Fm-3m YH2(111) on R-3m NaYS2(0001), fit 2; ML-r²SCAN+rVV10 with HSE06 band edges (remark: this method failed a lab check); n-type SBH: 0.91 eV